Learned estimates of DFT results.

Formula & Space group & Functional & Remark & Result \\
\hline
MgCa2K2H9N5 & P21, no. 4 & ML-QSGW & - & predicted VBM–CBM gap 5.88 eV \\
Zn7BeBa8Ge16As32 & I-4, no. 82 & ML-r2SCANh & - & predicted VBM–CBM gap 0.79 eV \\
c-BN(110) contacted by palladium monosilicide & - & ML-r2SCAN meta-GGA & - & interface energy 3.60 J m⁻² \\
melt-quenched amorphous 71La2O3·16Al2O3·8P2O5·5Li2O & - & ML-r2SCAN with HSE06's shift & a learned potential made the glass; this method failed a lab check & predicted Tauc bandgap E_g 5.28 eV \\
amorphous Zr41Hf31La28 oxynitride with 10% N & - & ML-r2SCAN+rVV10 & a learned potential made the glass & tensile modulus 119 GPa \\
melt-quenched amorphous As86Sb14 & - & an ML model of a learned potential & - & density 4.92 g/cc \\
ScTaO4 & P2/c & ML-HSE06 hybrid DFT & - & electronic part of the relative permittivity (ε_el) 4.26 \\
silver(111)/vanadium pentoxide (001) & - & ML-r2SCAN+rVV10 with HSE06 band edges & - & electron barrier height 0.55 eV \\